# Predictions of a model fitted to DFT for possibly hypothetical materials

[ML-r²SCAN] Ni₃Zn₂Sn₂ intermetallic [C2/m]: predicted energy gap = 0.00 eV
[ML-r2SCAN+rVV10] elemental antimony [R-3m], dilute Rh dopant: solution enthalpy referenced to the pure solute element = 0.23 eV
[ML-r²SCAN] V₇Fe₁₇Ga₄Al₄ intermetallic [I4/mmm]: predicted energy gap = 0.00 eV
[ML-r2SCAN+rVV10] W₂Sb (tungsten antimonide) [P4/nmm], (001) surface plane: work function φ = 4.20 eV
[ML-r²SCAN] MgTiPd2Ga2 [P-3m1]: ΔHf = -0.60 eV per atom
[ML-r²SCAN] InAlAs₂(001) contacted by HfRh: interfacial energy = 0.45 J/m²
[ML-r2SCAN+rVV10] Mg₂CdF₆ (magnesium cadmium fluoride) [Pbcn]: shear modulus = 39.7 GPa
[ML-r2SCAN+U] SrRh₅O₁₀ (strontium rhodium oxide) [P2₁/m]: ΔHf = -1.24 eV per atom
[ML-revTPSS] GaSn₅ intermetallic [Cmmm]: ΔHf = 0.14 eV per atom
[ML-r²SCAN] Ni₆Ir₂Pt intermetallic [P4₂]: plasma energy = 4.28 eV
[ML-r²SCAN] LiTi₃Se₆ (lithium titanium selenide) [R-3], (2-1-13) surface plane: work function φ = 5.06 eV
[ML-GGA-PBEsol] ScZr2Ti2 [P4/mbm]: ΔHf = 0.09 eV per atom